These calculated values have been blurred a little, so none is exact

According to approximate hybrid DFT (HSE06), Sb interstitial migration in θ-aluminium oxide (1- charge state) has a migration barrier (along [0 1 0]) of 0.07 eV.